Estimates, from a fitted model

# ML-estimated band gap [eV]; ML-estimated high-frequency relative permittivity
Ge2B2O7 = 5.66 2.8
LaTe2As2Os2Se2 = 0.54 13
Ni0.9Pd0.1S = 0.12 13
Rb0.5K1.5TiCu2S4 = 2.02 5.1
Fe4Sb2O9 = 1.88 4.5
Cu2EuGeO4 = 2.13 4.6
In4S8AgGa = 2.03 5.9
K0.9Rb0.1Cr3S5 (C2/m) = 1.18 7.9
ZnNb3Na3Se7O25 = 3.63 3.9
ErSb2S4Br = 1.60 9
BaFeGe2O6 = 2.58 3.3
Gd2FeBaS5 (I4/mcm) = 1.10 7.6
Ti2SnGe4Pt2O18 = 2.53 5.1
Ca2SeTe = 3.76 5.4
Sc12Zr3SiTe12O14 = 0.82 7.6
CdAsSe2F = 2.06 7.2